Values estimated by a neural network for materials that may not exist (not calculations).

V-Os-Pt compound V23OsPt8 (Amm2, no. 38), (011) surface plane | ML-r²SCAN | workfunction 4.20 eV
CuMn2MgS4 (copper manganese magnesium sulfide) (I-42m, no. 121) | ML-r²SCAN | unscreened plasma frequency 1.82 eV
barium magnesium carbonate (BaMg(CO3)2) (R-3m, no. 166) | ML-HSE06 | electronic dielectric constant 2.65
amorphous Mg59Si18Y16Al7 oxide | ML-r²SCAN (remark: a learned potential made the glass) | E_form -3.06 eV atom⁻¹
(0001)-oriented Si5 Sn1 Sr5 surface (P-6m2, no. 187) | ML-RPBE | DFT-RPBE adsorption energy E_ads of C 3.29 eV
Ti3Fe4Co4 (Pm) | ML-r²SCAN | unscreened plasma frequency 2.93 eV
(100)-oriented H3 I1 N1 Na1 surface (P21/m, no. 11) | ML-r²SCAN | valence band maximum below the vacuum level 5.84 eV
tetragonal samarium vanadate (I41/amd, no. 141) | ML-r²SCAN | formation enthalpy -3.29 eV atom⁻¹
ZnZrN (zinc zirconium nitride) (Pmma, no. 51), (100) surface plane | ML-r²SCAN | ΔE_ads(NH3) at the r²SCAN level -1.01 eV
(201)-oriented Gd1 P2 S6 Tl1 surface (P21, no. 4) | ML-r2SCAN+rVV10 | valence band maximum below the vacuum level 6.08 eV
I4/mmm MoSi2(001) on P63mc BeO(10-10) | ML-r2SCAN+rVV10 with HSE06 band edges (remark: this method failed a lab check) | n-SBH 4.84 eV
sulfur trioxide (SO3) (P21/c, no. 14), O diffusion via vacancies, ion charge: -2, path: the easiest | ML-r2SCAN on a learned potential's paths | activation energy for migration 0.58 eV
Nd2Ni2O5 (neodymium nickel oxide) (C2/c, no. 15), Va_Ni (q = 0) center, Ni-rich limit | ML-r2SCAN+U | E_f 2.57 eV
La6Mn2Se3S (C2/m), S and Se on each other's sites, charge: 0 | ML-r2SCAN+rVV10 | E_f (close antisite pair) 0.23 eV
LaOSi (I4/mmm) | ML-r²SCAN | formation enthalpy -2.21 eV atom⁻¹
Pt3Ga on H-terminated diamond(111) | ML-r2SCAN with HSE06 band edges (remark: this method failed a lab check) | n-SBH 4.77 eV